All results below come from a machine-learned surrogate that estimates what the named method would give; none is a calculation or measurement. Some random noise has been added.

Property: association energy (energy released on pairing, with all species neutral); system: Ag at a site normally held by Si and one Co atom in an interstitial position on neighbouring sites in 4H-SiC; ML-estimated HSE06 value: about 2.76 eV.
For substitutional Zn on the Si site at an interface site in the NbAu2 (relaxed from COD 1510446)/Si(001) stack (remark: an idealized interface), ML-estimated r2SCAN gives the energy of segregation (dopant at the optimal interface site minus dopant in the semiconductor) as about -1.6 eV.
According to ML-estimated r2SCAN, the bulk-to-interface segregation energy for an interstitial Ta atom at the junction of V5Si3 and SiGe(001) (remark: an idealized interface) equals -3.8 eV.
For a single In3AlV defect in Ge (remark: all defects neutral), we find the ML-estimated HSE06 cumulative binding energy to be 3.7 eV.
